Estimates, from a fitted model

# ML-estimated band gap [eV]; ML-estimated shear modulus μ [gigapascals]; ML-estimated Debye temperature Θ_D [K]
BiSCl₀.₉I₀.₁, 1.82 15 162
Cs₁.₉₈Tl₀.₀₂Sn₃Sb₂S₁₀, 2.27 13 186
AsCl₉Te, 2.63 5.3 149
ScAl0.6Ga0.4O3, 5.80 100 693
BaK₂Se₄Sn, 2.55 12 170
ordered Al₀.₅In₀.₅Sb (F4̄3m), 1.07 26 242
EuMg3GeN4, 2.00 71 503
FLa₃O₁₆W₄, 4.12 39 319
OPN2, 4.86 25 428
CoO₆SnY₂, 2.73 73 475
In2Fe2Bi2S6O21, 2.60 29 331
In₁.₄Sc₀.₆HgSe₄, 1.32 16 171
Cs₂F₆KRh, 3.36 18 244
LiI₀.₈N₀.₂, 3.40 10 174
Ba₀.₉₈Sr₀.₀₂Ag₂GeSe₄, 1.52 15 171
LiAg3TiTe4, 1.36 10 146
InKO₈Te₃, 3.97 20 240
Bi₂Br₃K₄, 1.01 7.6 144
SrLa6P12Os, 0.67 42 307
La2.7Nd0.3AsSe5Br2, 1.95 21 209
O₆PdS₂, 2.39 12 244
Sn₀.₉₄S₀.₀₆O₂, 3.92 90 523
BaMo₂O₉Se, 3.07 23 285
BiHgOSe, 1.01 22 161
Nd₀.₉₇Gd₀.₀₃CrOSe₂, 0.79 45 295
C2/c Cs3RbP4S8, 2.78 6.5 150
Y₂N₀.₀₁O₂.₉₉, 5.64 66 487
sodium zinc arsenate (Pnma), 4.45 24 346
Cs₂SnI₅.₃₅Cl₀.₆₅, 1.30 5.1 101
AuCuO₄, 1.20 33 287
Ba3Dy1.75Er0.25O5Cl2, 4.95 34 285
V₀.₆K₀.₄S₂, 1.20 11 225